Machine-learning estimates, not calculations

4H-silicon carbide, fluorine substitutional on carbon next to an oxygen substitutional on carbon / ML-predicted HSE / E_b (neutral defects, > 0 is attractive) 1.57 eV